Estimates, from a fitted model

Columns: ML-estimated modulus of rigidity [GPa]; ML-estimated indentation hardness [GPa]
CrFeCu: 69, 2.61
Ta1.9Ti0.1N3: 134, 20.6
B6Ge: 60, 22.3
Li2Te2S3O14: 20.8, 3.02
F: 3.52, 0.52
Cu2GeS4: 22.8, 2.66
Ba0.92Ni4Sn8.2Sb3.8: 40.1, 4.33
ZnPdSeO6 (P-31c): 61, 7.4
Ti3Si0.11Ge0.89C2: 134, 2.75
Rb5HfMnF13: 13.9, 1.76
Ti3Si0.7Ge0.3C2: 137, 3.51
TaSi0.0792C0.9108: 194, 21.8
HfP: 82, 9.2
W2N: 152, 15.8
CeNi4V (F-43m): 54, 5.4
CuSn6Pd6: 38.3, 4.57